Estimates, from a fitted model

For each compound: ML-estimated band gap [eV]; ML-estimated formation enthalpy [eV/atom]; ML-estimated average atomic volume [Å³ per atom]
Sr2YGaTe5 is 1.16 -1.42 32.8
K3HoGe2O7 is 4.95 -2.46 16.42
Bi1.01Sb0.99S3 is 1.32 -0.31 24.6
Gd2FeCr0.75Bi0.25O6 is 1.92 -2.89 11.83
Sr2SiSe4 is 2.94 -1.61 28.0
CeAgSe2 is 1.45 -1.46 25.0
Mg10Y6Ge16O51 is 5.45 -2.66 12.04
CsSi0.06Ge4.94BO12 is 4.92 -2.10 13.74
Zn6S5Br2 is 2.90 -1.01 21.6
Lu3SbS7 is 1.81 -1.63 22.0
Ag2La2Sb2S9 is 1.78 -0.97 23.5
neodymium lutetium vanadium oxide (Nd0.34Lu0.66VO4) is 3.58 -3.14 13.52
BaNaGaS2.55Te0.45 is 2.87 -1.55 26.4
Na3ZnBi0.1B4.9O10 is 2.93 -2.45 11.59
copper(I) phosphate is 2.36 -1.40 11.48
ytterbium bismuth aluminum oxide (YbBiAl2O6) is 2.98 -3.00 10.92
Ag2In2SeS0.6O2.4 is 1.36 -0.95 17.03
barium lithium samarium sulfide (BaLiSmS3) is 3.08 -2.20 24.3
Y0.75La0.25B4Ga3O12 is 6.12 -2.71 9.66
RuS0.392O1.568 is 1.42 -1.16 10.87
Nd2Zr1.51Ti0.49O7 is 3.94 -3.74 13.41
Ca0.97Mg0.03OHCl (Pnma) is 6.86 -2.37 15.88
Li0.92Cs0.08InO2 is 3.93 -2.00 11.44
SrAgPS4 is 3.13 -0.98 23.0